Estimates for ideal, clean interfaces

According to ML-estimated r2SCAN+rVV10, the orthorhombic Nb3B4(001)/monoclinic La2SiO5(010) interface (remark: this method failed a lab check: work of separation) has an interfacial work of separation of 1.3 J/m².

At the ML-estimated r2SCAN+rVV10 level, an Y(0001)/CuAl2-structured Ni2B(112) stack (remark: this method has passed no lab check, and failed one on pairs that react) shows an interfacial work of separation of 4 J/m².

At the ML-estimated r2SCAN+rVV10 level, the orthorhombic CaAg(010)/trigonal SrMg2Sb2(0001) interface (remark: this method failed a lab check: work of separation) shows an interfacial work of separation of 1 J/m².

At the ML-estimated r2SCAN+rVV10 level, P4/mmm TiAl(101) on P3121 AlPO4(0001) (remark: this method failed a lab check: work of separation) shows an interfacial work of separation of 2 J/m².

At the ML-estimated r2SCAN+rVV10 level, a RuAl(110)/FeB-structured HfSi(111) stack (remark: this method has passed no lab check, and failed one on pairs that react) shows an interfacial work of separation of 3.7 J/m².

According to ML-estimated r2SCAN+rVV10, the tetragonal CoGa3(001)/cubic SrHg(100) interface has an interfacial work of separation of 2.1 J/m².

At the ML-estimated r2SCAN+rVV10 level, the hexagonal YSi2(10-10)/cubic perovskite RbCaF3(100) interface (remark: this method failed a lab check: work of separation) shows an interfacial work of separation of 0.4 J/m².

At the ML-estimated r2SCAN+rVV10 level, the H-phase Ti2AlN(0001)/CdI2-type PdTe2(0001) interface shows an interfacial work of separation of 3 J/m².

At the ML-estimated r2SCAN+rVV10 level, I4/mmm PbF4(001) on P-3m1 HfS2(0001) shows an interfacial work of separation of 0.2 J/m².

According to ML-estimated r2SCAN+rVV10, the hexagonal Pm(0001)/tetragonal Nb4O5(201) interface has an interfacial work of separation of 2.3 J/m².

According to ML-estimated r2SCAN+rVV10, Fm-3m TiN(100) on Pm-3m ScPd3(100) has an interfacial work of separation of 2.2 J/m².

At the ML-estimated r2SCAN+rVV10 level, the orthorhombic Cu3Ge(001)/monoclinic LaNbO4(010) interface (remark: this method failed a lab check: work of separation) shows an interfacial work of separation of 0.7 J/m².

According to ML-estimated r2SCAN+rVV10, CoAl(110) on Si-ended CoSi(111) (FeSi structure) (remark: this method has passed no lab check, and failed one on pairs that react) has an interfacial work of separation of 3.7 J/m².

According to ML-estimated r2SCAN+rVV10, the monoclinic Ni3Sn4(001)/hexagonal Hf3Al3C5(0001) interface has an interfacial work of separation of 2.5 J/m².

At the ML-estimated r2SCAN+rVV10 level, the trigonal Sc2C(0001)/cubic CoAl2O4(111) interface (remark: this method failed a lab check: work of separation) shows an interfacial work of separation of 2.7 J/m².

At the ML-estimated r2SCAN+rVV10 level, the cubic Li2Se(111)/cubic PbSe(100) interface shows an interfacial work of separation of 0.3 J/m².